Estimates, from a fitted model

# ML-estimated indentation hardness [GPa]; ML-estimated melting point [K]
Pr-Nb-Ta compound PrNbTa (Im3̄m, no. 229) is 2.6, 1675
Tl₃AsTe₃ is 0.58, 573
platinum oxide (Pt₀.₉₅O₀.₀₅) is 1.0, 1831
tin phosphide (Sn₃P₄) is 2.9, 885
palladium copper germanide (Pd₂CuGe) is 3.9, 1194
Ba3Cu22 is 3.1, 1177
calcium aluminum germanide (Ca₃Al₂Ge₃) is 4.0, 1370
NCl₃ is 0.53, 192
titanium hafnium carbide (Ti₀.₆Hf₀.₄C) is 27, 3452
V-Cr compound VCr₂ is 7.2, 2000
Pt₁.₀₉₉Ir₀.₀₁₂Fe₁.₉Ni₀.₉₆₂Cu₀.₀₂₇ is 2.5, 1651
F0.81Mn2.19 is 4.5, 1486
AlFePdTe (Fm-3m) is 3.6, 1248
Ba-Rh compound BaRh₃ is 3.1, 1527
HgCuAsS₃ is 1.4, 813
scandium gadolinium aluminum oxide (Sc₀.₉Gd₀.₁AlO₃) (R3̄c, no. 167) is 15, 2133
Cu₂CdGeS₀.₁Se₃.₉ is 2.5, 1066
aluminum phosphide (Al₄P) is 4.4, 1056
vanadium silver copper telluride (VAg₁.₂Cu₁.₈Te₄) is 2.0, 970
Cr₂Ti₂Yb₂SiC₄ is 11, 1977
ZnTe₀.₅Se₀.₅ is 1.3, 1590
TiCoGe (Pnma) is 10, 1657
Lu-Pt-Cu compound LuPtCu is 4.4, 1612
Na₅LiSi₂NiO₈ is 4.6, 1369
CrCO₃ is 9, 1462
zirconium tantalum nitride (ZrTa₄N₅) is 23, 3009
Ag3MgSi2BrO6 is 4.2, 1258
dysprosium iridium silicide (DyIr₃Si) is 9, 2208
scandium chromium carbide (Sc₂Cr₂C₃) is 13, 2058
Ca-Mg-Sc-Ga compound Ca₀.₉₃₁Mg₁.₉₅₇₉Sc₀.₁₀₃₁Ga₀.₀₀₈ is 2.1, 953
Cu1.056Ag0.044Co0.83Pd0.14Bi0.97S2.96 is 1.9, 1016
magnesium tantalum nitride (Mg₂TaN₃) is 13, 2126